| Compound | Symmetry | Theory | Remark | Estimated minimum direct band gap with spin-orbit coupling [eV] |
|---|---|---|---|---|
| Dy2PH2I | P-3m1, trigonal | ML-DFT (r2SCAN) | 4f levels left out | 1.60 |
| In2MgFe2S5 | Cm, monoclinic | ML-GW (G0W0@r2SCAN) | - | 1.20 |
| SnCaN2 | I-42d, tetragonal | ML-DFT (r2SCAN) | - | 1.71 |
| KGeP | P63mc, hexagonal | ML-hybrid DFT (HSE06) | - | 1.73 |
| C4H20B20Se4 | P-1 | ML-hybrid DFT (HSE06) | - | 4.19 |
| GeAs4Se7 | P42/nnm, tetragonal | ML-r2SCAN+rVV10 | - | 0.48 |
| Ag4HfTe4 | I-42m | ML-hybrid DFT (HSE06) | - | 2.32 |
| Ta7Cu3O19 | P63/m, hexagonal | ML-hybrid DFT (HSE06) | - | 2.59 |
| bismuth cobaltate | Pnma, orthorhombic | ML-GW (G0W0@r2SCAN) | - | 1.20 |
| La2OHAs | I-4m2, tetragonal | ML-hybrid DFT (HSE06) | - | 1.49 |
| Ga2BeSe2O6 | C2, monoclinic | ML-hybrid DFT (HSE06) | - | 4.59 |
| Sn4CoK3 | Pmmn, orthorhombic | ML-hybrid DFT (HSE06) | - | 1.05 |
| Cs2LiNbTe4 | I-42m | ML-r2SCAN+rVV10 | - | 1.17 |
| SbO5Nb | C2/c, monoclinic | ML-hybrid DFT (HSE06) | - | 4.24 |
| Ba4As2Te | I-42d | ML-DFT (r2SCAN) | - | 1.38 |
| Al2Ca4Sr3As6S | P42/m, tetragonal | ML-r2SCAN+rVV10 | - | 1.31 |
| SbH3N2O4F6 | Cc, monoclinic | ML-r2SCAN+rVV10 | - | 3.67 |
| PdCaF4 | I-4m2, tetragonal | ML-DFT (r2SCAN) | - | 1.61 |
| AuPS | Pnma, orthorhombic | ML-hybrid DFT (HSE06) | - | 0.90 |
| strontium carbodiimide | C2/m, monoclinic | ML-hybrid DFT (HSE06) | - | 4.94 |
| PdGeSeS2 | Cc, monoclinic | ML-r2SCAN+rVV10 | - | 1.32 |
| Tl3PCl6 | P21/c, monoclinic | ML-r2SCAN+rVV10 | - | 2.35 |
| Pd3BiSrF11 | C2/c, monoclinic | ML-hybrid DFT (HSE06) | - | 2.67 |
| Sc2(CN2)3 | P63/mcm | ML-DFT (r2SCAN) | - | 3.13 |
| CsS3Br | P-1, triclinic | ML-r2SCAN+rVV10 | - | 2.24 |
| Na2SbAsTe4 | R-3, rhombohedral | ML-hybrid DFT (HSE06) | - | 1.20 |
| GaH5PtC8I3N2 | P-3m1, trigonal | ML-hybrid DFT (HSE06) | - | 1.55 |
| Ba4Na3KBr12 | Im-3, cubic | ML-hybrid DFT (HSE06) | - | 5.20 |
| TlS | R3m | ML-hybrid DFT (HSE06) | - | 1.21 |
| ZrBi2CdO6 | R3, rhombohedral | ML-DFT (r2SCAN) | - | 3.13 |
| CaBaNa2Cl6 | Cm, monoclinic | ML-hybrid DFT (HSE06) | - | 6.62 |
| SbH4AsO4F6 | C2/c, monoclinic | ML-hybrid DFT (HSE06) | - | 6.47 |